Predictions of a model fitted to DFT (not first-principles results):

CoLi₂Mo₂O₈ (P1̄) / ML-r²SCAN+U / width of the widest forbidden frequency range between phonon bands: 79 cm-1
LiNaS (P4/nmm) / ML-r²SCAN+rVV10 / width of the widest forbidden frequency range between phonon bands: 25 cm-1
GeLi₂S₄Sr (I222) / ML-r2SCAN / width of the widest forbidden frequency range between phonon bands: 37 cm-1
Mg2Sc2O5 (P63/mmc) / ML-r2SCAN / width of the widest forbidden frequency range between phonon bands: 4 cm-1
Mn₂O₈Sr (I4₁22) / ML-r2SCAN / width of the widest forbidden frequency range between phonon bands: 378 cm-1
H₇Mg₂NaRu (P6₃/mmc) / ML-r2SCAN / width of the widest forbidden frequency range between phonon bands: 517 cm-1
AlIn₇Na₈Se₁₄Te₂ (P4̄m2) / ML-r²SCAN+rVV10 / width of the widest forbidden frequency range between phonon bands: 57 cm-1
BiO₆PdSb (P3̄1c) / ML-r²SCAN+U / width of the widest forbidden frequency range between phonon bands: 98 cm-1
AlCrS₄Zn (Imma) / ML-r2SCAN / width of the widest forbidden frequency range between phonon bands: 0 cm-1
Cl₆InLiNa₂ (R3̄m) / ML-r²SCAN+rVV10 / width of the widest forbidden frequency range between phonon bands: 12 cm-1
Sr3Au3As4 (I-43d) / ML-r²SCAN+rVV10 / width of the widest forbidden frequency range between phonon bands: 14 cm-1
Bi2NiSnO6 (P21/c) / ML-r2SCAN / width of the widest forbidden frequency range between phonon bands: 15 cm-1